Compound; Symmetry; Functional; ΔEf [eV atom⁻¹]
RuNb5Mo4; P4/mmm; ML-r2SCAN; -0.17